PtSn in contact with 6H-SiC(0001) by ML-r2SCAN with HSE06 band edges (remark: this method failed a lab check) => barrier height Φ_Bn 1.46 eV